Estimates for ideal, clean interfaces

CdCl2 (0001)/Cu2HgSiSe4 (010) / ML-r2SCAN+rVV10 / work of separation 0.23 J/m²
I4/mmm MoSi2(110) on R-3m Bi3Se4(0001) / ML-r2SCAN+rVV10 / work of separation 1.28 J/m²
Pm-3m LuMg(110) on P63/mmc V2AlC(0001) / ML-r2SCAN+rVV10 / work of separation 3.33 J/m²
Pnma IrSi(011) on R-3m CaCN2(01-12) / ML-r2SCAN+rVV10 (remark: this method failed a lab check: work of separation) / work of separation 1.46 J/m²
Re (0001) coating on V-ended V3Si (001) (A15 structure) / ML-r2SCAN+rVV10 (remark: this method has passed no lab check, and failed one on pairs that react) / work of separation 4.87 J/m²
Cu (001) coating on N-ended Ta2N (0001) (ε-Fe2N structure) / ML-r2SCAN+rVV10 (remark: this method has passed no lab check, and failed one on pairs that react) / work of separation 2.13 J/m²
Ta2Ni (101)/CuAl2 (110) / ML-r2SCAN+rVV10 / work of separation 4.1 J/m²
NdTe (100)/cubic HfO2 (111) / ML-r2SCAN+rVV10 (remark: this method failed a lab check: work of separation) / work of separation 0.7 J/m²
Cu (110)/Au (110) / ML-r2SCAN+rVV10 / work of separation 2.83 J/m²
WN (10-10)/Ca2ZnN2 (001) / ML-r2SCAN+rVV10 (remark: this method failed a lab check: work of separation) / work of separation 0.96 J/m²
CoSn2 (100)/cubic ZrO2 (111) / ML-r2SCAN+rVV10 (remark: this method failed a lab check: work of separation) / work of separation 0.5 J/m²
SrPd5 (10-10)/NdCd (100) / ML-r2SCAN+rVV10 / work of separation 4.12 J/m²
TiB2 (10-11)/BeO (11-20) / ML-r2SCAN+rVV10 (remark: this method failed a lab check: work of separation) / work of separation 0.78 J/m²
Hf (10-10)/SrS2 (001) / ML-r2SCAN+rVV10 (remark: this method failed a lab check: work of separation) / work of separation 3.31 J/m²
MnTiO3 (10-14)/NaNO3 (10-14) / ML-r2SCAN+rVV10 / work of separation 0.91 J/m²
Co2Si (100)/GdSb (100) / ML-r2SCAN+rVV10 / work of separation 2.73 J/m²